Surrogate-model predictions

We ran ML-estimated r2SCAN+rVV10 on the rhombohedral perovskite LaCuO3(11-20)/cubic ZrB12(100) interface and found that its work of separation is 3.75 J/m². When the orthorhombic YCuS2(100)/α-Ge3N4(10-10) interface is calculated with ML-estimated r2SCAN+rVV10, the work of separation is 1.6 J/m².